| formula | theory | remark | ideal work of separation with unrelaxed surfaces [J/m^2] |
|---|---|---|---|
| crystalline W3ScN4 on amorphous HfO2 with 7 O/nm² between them | ML-r²SCAN | a learned potential made the glass | 4.23 |
| crystalline Zr<sub>3</sub>WN<sub>4</sub> deposited on amorphous hafnium oxide, with 4.5 interfacial O atoms per nm² | ML-r²SCAN | a learned potential made the glass | 5.02 |
| Rh3Os on amorphous HfO2 | ML-r²SCAN | a learned potential made the glass | 1.75 |
| Be<sub>3</sub>Co deposited on amorphous zirconia | ML-r²SCAN | a learned potential made the glass | 3.37 |